ML estimates for known or invented materials (not first-principles results)

Formula  Symmetry  System  Theory  Remark  Result
a-Fe$_{56}$Nb$_{9}$P$_{28}$W$_{7}$  -  -  ML-r2SCAN meta-GGA  a learned potential made the glass; the modulus is about 15% above a fully relaxed glass's  E-modulus 156 GPa
Zn16CS15  Fmm2  -  ML-r2SCANh  -  estimated energy gap 2.2 eV
amorphous SiO2/HfO2 with an oxide layer of 75% Dy and 25% Te  -  -  ML-r2SCAN meta-GGA  a learned potential made the glass; this method failed a lab check; the HfO2 is largely crystalline  gate threshold voltage shift -0.42 V
Ga$_{2}$P$_{2}$HCl  P2$_{1}$/m, monoclinic  -  ML-r2SCAN+rVV10  -  effective mass of electrons 0.4 m₀
amorphous Bi59Pb41 oxide  -  -  ML-r2SCAN with HSE06's shift  a learned potential made the glass; this method failed a lab check  estimated Tauc gap 2.8 eV
CuGaSe$_{2}$(101) covered by Zr$_{5}$Ge$_{3}$(10-11)  -  -  ML-r2SCAN+rVV10  this method failed a lab check  interface separation energy 2.3 J/m2
BaCd(SeO4)2  R-3  (2-1-13) surface, from the bulk band edges  ML-HSE06 hybrid DFT  -  ionization energy 9.0 eV
Ga$_{2}$GeO$_{5}$  Pbcm, orthorhombic  neutral O-site vacancy, O-rich chemical potentials  ML-r2SCAN meta-GGA  -  ΔE$_{f}$ 3.8 eV
V(110) covered by Ni$_{3}$Sn$_{4}$(100)  -  -  ML-r2SCAN+rVV10  this method failed a lab check  interface separation energy 3.7 J/m2
amorphous SiO2/HfO2 with an oxide layer of 50% Gd and 50% Ti  -  -  ML-r2SCAN meta-GGA  a learned potential made the glass; this method failed a lab check; the HfO2 is largely crystalline  gate threshold voltage shift -0.22 V
C2ONSF  Pca21  (102) surface  ML-r2SCAN+rVV10  -  surface energy σ 0.1 J/m2
K$_{5}$AgBr$_{4}$  C2/m, monoclinic  neutral Br-site vacancy, Br-rich chemical potentials  ML-r2SCAN+rVV10  -  ΔE$_{f}$ 4.1 eV
non-crystalline Mg$_{0.89}$Nb$_{0.11}$O$_{1.165}$  -  -  ML-r2SCAN+rVV10  a learned potential made the glass  E-modulus 123 GPa
MgSiN$_{2}$ (magnesium silicon nitride)  P4$_{1}$2$_{1}$2, tetragonal  (001) face  ML-r2SCAN+rVV10  -  ionization energy 5.2 eV
perovskite lanthanum rhodate  -  Rh self-interstitial, under the most favorable growth conditions for the defect  ML-r2SCAN with HSE06 band edges  further charges may be stable  defect formation energy with E$_{F}$ halfway between the VBM and CBM 5.5 eV
Pnma Co2Si(001) on R-3c Zr3O(0001)  -  -  ML-r2SCAN+rVV10  this method failed a lab check  interface separation energy 4.7 J/m2
omega-phase titanium  -  dilute Cu impurity  ML-r2SCAN meta-GGA  -  E$_{sol}$ relative to the pure solute element 0.4 eV
Ba$_{12}$ZrZn$_{4}$C$_{3}$  Pm, monoclinic  -  ML-r2SCAN+rVV10  -  heat of formation 0.0 eV per atom
BaMg2Rh  Pnma  -  ML-r2SCAN meta-GGA  -  shear modulus 18 GPa
(110)-oriented CuAu surface  P4/mmm, tetragonal  -  ML-r2SCAN+rVV10  -  work function 5.0 eV
Si0.25Ge0.75/In0.6875Al0.3125P on Ge(110)  -  -  ML-HSE06 + SOC  this method failed a lab check  valence band lineup (Si$_{0.25}$Ge$_{0.75}$ measured from In$_{0.6875}$Al$_{0.3125}$P) 0.9 eV
ordered W$_{0.5}$Mo$_{0.5}$O$_{3}$  P-1, triclinic  neutral O-site vacancy, O-rich chemical potentials  ML-r2SCAN meta-GGA  -  ΔE$_{f}$ 3.0 eV
Hf$_{2}$TiGa$_{6}$  C222, orthorhombic  -  ML-r2SCAN meta-GGA  -  bare plasma frequency ω$_{pl}$ 4.3 eV
Np6SnGa  Pm-3  (111) surface  ML-r2SCAN meta-GGA  -  work function 3.3 eV
amorphous Al75Y14Si11 oxide  -  -  ML-r2SCAN meta-GGA  a learned potential made the glass  energy of formation per atom -3.2 eV per atom
non-crystalline SiO$_{x}$N$_{y}$ (N/(N+O) = 0.13)  -  -  an ML model of a learned potential  -  density ρ 2.3 g/cm³
LaCu$_{2}$(10-11) covered by TaB$_{2}$(0001)  -  -  ML-r2SCAN+rVV10  this method failed a lab check  interface separation energy 3.8 J/m2
Hf$_{13}$O$_{2}$  P-1, triclinic  -  ML-r2SCAN meta-GGA  -  estimated energy gap 0.0 eV
AlCu3Ni14Pt4  P-43m  -  ML-r2SCAN meta-GGA  -  bare plasma frequency ω$_{pl}$ 4.0 eV
BaCu$_{6}$Ge$_{2}$S$_{8}$  Pbcm, orthorhombic  Eu-on-Ba substitution, under the most favorable growth conditions for the defect  ML-r2SCAN with HSE06 band edges  further charges may be stable  defect formation energy with E$_{F}$ halfway between the VBM and CBM 0.1 eV
Ca2Ta2O7  C2/m  F on O's site, in the growth that favours it most  ML-r2SCAN with HSE06 band edges  further charges may be stable  defect formation energy with E$_{F}$ halfway between the VBM and CBM -0.1 eV
BiScO3/PbHfO3 on PbZr0.75Sn0.25O3(001)  -  -  an ML model of a dielectric-dependent hybrid + SOC  this method failed a lab check  valence band lineup (BiScO$_{3}$ measured from PbHfO$_{3}$) -0.2 eV